Machine-learning estimates, not calculations

monoclinic HfO2 in P21/c, substitutional Al on the Hf site adjacent to a single As atom replacing O
functional: ML-estimated HSE06
binding energy of the pair in charge state 0: 1.75 eV

β-Ga2O3, Ga at an interstitial site directly beside Ti occupying one Ga site
functional: ML-HSE06
remark: shallow levels aren't counted
transition level above valence band (+3/+1): 3.63 eV

4H-SiC in P63mc, P substituting for C adjacent to a vacant C site
functional: ML-HSE06
binding energy (attraction positive) for P_C(+1) + v_C(+2) → P_C–v_C(+3): -0.5 eV

diamond cubic Si in Fd-3m, 1NN complex of one Cu atom in an interstitial position with a single Mn interstitial
functional: estimated HSE06
binding energy (positive if they attract) (between neutral defects): 0.87 eV